* Ti₂Cu₃/In₂AsP (001) interface: ML-r2SCAN with HSE06 band edges (remark: this method failed a lab check) Schottky barrier to the conduction band -0.10 eV
* CoPt/4H-SiC (0001̄) interface: ML-r2SCAN with HSE06 band edges (remark: this method failed a lab check) Schottky barrier to the conduction band 1.12 eV
* Eu/Ga₂AsSb (001) interface: ML-r2SCAN with HSE06 band edges (remark: this method failed a lab check) Schottky barrier to the conduction band -0.16 eV
* ErAu₂/AlGaN₂ (0001) interface: ML-r2SCAN with HSE06 band edges (remark: this method failed a lab check; 4f levels left out) Schottky barrier to the conduction band 1.66 eV
* HfGe/β-Ga₂O₃ (100) interface: ML-r2SCAN with HSE06 band edges (remark: this method failed a lab check) Schottky barrier to the conduction band 0.12 eV
* V₅Si₃/diamond (001) interface: ML-r2SCAN with HSE06 band edges (remark: this method failed a lab check) Schottky barrier to the conduction band 3.97 eV
* RhBi/InGaP₂ (110) interface: ML-r2SCAN with HSE06 band edges (remark: this method failed a lab check) Schottky barrier to the conduction band 0.94 eV
* Be₅Au/c-BN (001) interface: ML-r2SCAN with HSE06 band edges (remark: this method failed a lab check) Schottky barrier to the conduction band 2.73 eV
* CuZn/ZnSe (110) interface: ML-r2SCAN with HSE06 band edges (remark: this method failed a lab check) Schottky barrier to the conduction band 0.96 eV
* Pt₇Cu/GaN (0001) interface: ML-r2SCAN with HSE06 band edges (remark: this method failed a lab check) Schottky barrier to the conduction band 1.72 eV
* RhSn2 on GaSb(001): ML-r2SCAN with HSE06 band edges (remark: this method failed a lab check) Schottky barrier to the conduction band 0.39 eV
* Hf5Sn3 on Ge(110): ML-r2SCAN with HSE06 band edges (remark: this method failed a lab check) Schottky barrier to the conduction band 0.55 eV
* PtSn₂/Si (001) interface, with Se segregated at the interface: ML-r2SCAN with HSE06 band edges (remark: this method failed a lab check) Schottky barrier to the conduction band 0.47 eV
* V₃Pd/Si (001) interface, with Zn segregated at the interface: ML-r2SCAN with HSE06 band edges (remark: this method failed a lab check) Schottky barrier to the conduction band 0.51 eV
* ReB₂/AlGaAs₂ (110) interface: ML-r2SCAN with HSE06 band edges (remark: this method failed a lab check) Schottky barrier to the conduction band 0.64 eV
* ErBi on Si(001): ML-r2SCAN with HSE06 band edges (remark: this method failed a lab check; 4f levels left out) Schottky barrier to the conduction band 0.27 eV
* Mo2N on AlGaN2(000-1): ML-r2SCAN with HSE06 band edges (remark: this method failed a lab check) Schottky barrier to the conduction band 2.35 eV
* MoNi₃/CdZnTe₂ (001) interface: ML-r2SCAN with HSE06 band edges (remark: this method failed a lab check) Schottky barrier to the conduction band 0.87 eV
* CuAl/ZnO (101̄0) interface: ML-r2SCAN with HSE06 band edges (remark: this method failed a lab check) Schottky barrier to the conduction band -0.35 eV
* TiC/O-terminated diamond (110) interface: ML-r2SCAN with HSE06 band edges (remark: this method failed a lab check) Schottky barrier to the conduction band 3.67 eV
* Zr₃In/O-terminated diamond (001) interface: ML-r2SCAN with HSE06 band edges (remark: this method failed a lab check) Schottky barrier to the conduction band 3.20 eV
* Ni3B on GaP(001): ML-r2SCAN with HSE06 band edges (remark: this method failed a lab check) Schottky barrier to the conduction band 1.22 eV
* PtGe₂/Si (111) interface: ML-r2SCAN with HSE06 band edges (remark: this method failed a lab check) Schottky barrier to the conduction band 0.75 eV
* TiAl₃/Si (001) interface, with Er segregated at the interface: ML-r2SCAN with HSE06 band edges (remark: this method failed a lab check; 4f levels left out) Schottky barrier to the conduction band 0.23 eV